NbO$_{15}$Sr$_4$TaZr$_3$ (space group P$\bar{1}$, triclinic)
functional: ML-r2SCAN meta-GGA
c-axis electron effective mass: 0.80 mₑ

Eu2BrClF2 (space group P4mm)
functional: ML-r2SCAN meta-GGA
c-axis electron effective mass: 0.94 mₑ

K$_3$O$_8$Se$_2$Tl (space group P$\bar{3}$m1, trigonal)
functional: ML-r2SCAN meta-GGA
c-axis electron effective mass: 0.97 mₑ

AgLi$_2$NbO$_4$ (space group Pmn2$_1$, orthorhombic)
functional: ML-r2SCAN meta-GGA
c-axis electron effective mass: 0.67 mₑ